Estimated by a model fitted to DFT

With surrogate r2SCAN+rVV10, we obtain for a Cu2GeTe3(010) (Imm2)/RbPrSe2(0001) (R-3m) junction (remark: this method failed a lab check: work of separation) a separation work of 0.4 J m⁻². With surrogate r2SCAN+rVV10, we obtain for a ZrGe(001) (Pnma)/Ba4Sb2O(001) (I4/mmm) junction (remark: this method failed a lab check: work of separation) a separation work of 0.9 J m⁻². With surrogate r2SCAN+rVV10, we obtain for a Nb5N6(10-10) (P63/mcm)/Sr3BiN(100) (Pm-3m) junction (remark: this method failed a lab check: work of separation) a separation work of 2.4 J m⁻². With surrogate r2SCAN+rVV10, we obtain for a HfIr3(110) (Pm-3m)/La3TaO7(001) (Cmcm) junction (remark: this method failed a lab check: work of separation) a separation work of 2.6 J m⁻². With surrogate r2SCAN+rVV10, we obtain for I4/mmm Hf3Te2(001) on Fm-3m HfC(100) a separation work of 0.6 J m⁻². Calculations on a ScSb(100) (Fm-3m)/CuGaO2(01-12) (R-3m) junction with surrogate r2SCAN+rVV10 (remark: this method failed a lab check: work of separation) yield a separation work of 0.8 J m⁻². Calculations on a Ti3Al(20-21) (P63/mmc)/Ag(110) (Fm-3m) junction with surrogate r2SCAN+rVV10 yield a separation work of 2.7 J m⁻². With surrogate r2SCAN+rVV10, we obtain for a SrHg(110) (Pm-3m)/Bi2SiO5(110) (Cmc21) junction (remark: this method failed a lab check: work of separation) a separation work of 2 J m⁻². Calculations on a NbGa3(001) (I4/mmm)/Si3Ge(110) (P-4m2) [diamond structure (100)] junction with surrogate r2SCAN+rVV10 (remark: this method failed a lab check: work of separation) yield a separation work of 3 J m⁻². Calculations on a LaH2(111) (Fm-3m)/Cu3Sn(001) (Pmmn) junction with surrogate r2SCAN+rVV10 yield a separation work of 1.6 J m⁻². Calculations on an Au(111) (Fm-3m)/Ti3Se4(10-10) (P63/m) junction with surrogate r2SCAN+rVV10 yield a separation work of 1.5 J m⁻². With surrogate r2SCAN+rVV10, we obtain for a Cu3Sn(100) (Pmmn)/Tm(10-10) (P63/mmc) junction a separation work of 2.8 J m⁻². Calculations on a ZrMo2(110) (Fd-3m)/InAs(110) (F-43m) junction with surrogate r2SCAN+rVV10 (remark: this method failed a lab check: work of separation) yield a separation work of 2.7 J m⁻². With surrogate r2SCAN+rVV10, we obtain for a Pd7Se2(001) (P21/c)/MoO2(001) (P42/mnm) junction a separation work of 1.5 J m⁻². With surrogate r2SCAN+rVV10, we obtain for a V3Sb(110) (Pm-3n)/Cu15Si4(110) (I-43d) junction a separation work of 4.6 J m⁻². Calculations on a Nb2AlC(10-10) (P63/mmc)/RbSmO2(0001) (R-3m) junction with surrogate r2SCAN+rVV10 (remark: this method failed a lab check: work of separation) yield a separation work of 0.5 J m⁻².